At the ML-r2SCAN+rVV10 level, amorphous Hf51Al40Ni9 oxide (remark: a learned potential made the glass) shows a density of 7.19 g/cm³.
According to ML-r2SCAN+rVV10, a-Ta$_{2}$O$_{5}$-MgO-TiO$_{2}$ (molar ratio 41.8:31.2:27) (remark: a learned potential made the glass) has a density of 6.55 g/cm³.
At the ML-r2SCAN+rVV10 level, a-SiO$_{2}$-ZrO$_{2}$ (44 mol% ZrO$_{2}$, balance SiO$_{2}$) (remark: a learned potential made the glass) shows a density of 3.54 g/cm³.
At the ML-r2SCAN+rVV10 level, a-Sb$_{35}$Se$_{32}$As$_{20}$Ge$_{13}$ (remark: a learned potential made the glass) shows a density of 5.27 g/cm³.
According to ML-r2SCAN, a-Co$_{52}$Si$_{28}$P$_{20}$ (remark: a learned potential made the glass) has a density of 6.50 g/cm³.
According to ML-r2SCAN+rVV10, a-As$_{44}$Se$_{33}$Ge$_{23}$ (remark: a learned potential made the glass) has a density of 4.62 g/cm³.
At the ML-r2SCAN+rVV10 level, amorphous La43Cu42In15 oxide (remark: a learned potential made the glass) shows a density of 6.22 g/cm³.
At the ML-r2SCAN+rVV10 level, a-S$_{51}$Ge$_{32}$Sb$_{17}$ (remark: a learned potential made the glass) shows a density of 3.86 g/cm³.
According to ML-r2SCAN+rVV10, a-In$_{2}$O$_{3}$-ZnO-Al$_{2}$O$_{3}$ (molar ratio 46.9:43.8:9.4) (remark: a learned potential made the glass) has a density of 6.19 g/cm³.
According to ML-r2SCAN, Co$_{68}$P$_{23}$Ta$_{9}$ metallic glass (remark: a learned potential made the glass) has a density of 9.26 g/cm³.
According to ML-r2SCAN, Mg$_{64}$Ti$_{20}$Hf$_{16}$ metallic glass (remark: a learned potential made the glass) has a density of 4.08 g/cm³.
According to ML-r2SCAN+rVV10, a-SiO$_{2}$-Al$_{2}$O$_{3}$-B$_{2}$O$_{3}$ (molar ratio 80.2:15:4.8) (remark: a learned potential made the glass) has a density of 2.29 g/cm³.